Surrogate-model predictions

formula, functional, remark, work of separation [J/m²]
film of SrTl(100) (Pm-3m) on NbAs(001) (I41md), ML-r²SCAN+rVV10, -, 2.68
Cmcm TiSi2(010) on Fm-3m DyH2(110), ML-r²SCAN+rVV10, -, 2.27
film of Nb2GaC(0001) (P63/mmc) on V3Ge(111) (Pm-3n), ML-r²SCAN+rVV10, -, 4.26
film of Na(100) (Im-3m) on MnPt(001) (P4/mmm), ML-r²SCAN+rVV10, -, 1.72
film of LaSF(001) (P4/nmm) on AlInAs2(001) (P-4m2) [zincblende (100)], ML-r²SCAN+rVV10, -, 0.97
film of Sb2Te(0001) (P-3m1) on MgCu2(111) (Fd-3m), ML-r²SCAN+rVV10, -, 1.31
RuAl(110) on LaGaO3(010) (orthorhombic perovskite structure), ML-r²SCAN+rVV10, this method failed a lab check: a work of adhesion's change between two substrates, 2.39
film of Sc3InN(100) (Pm-3m) on YNi2(100) (Fd-3m), ML-r²SCAN+rVV10, -, 2.7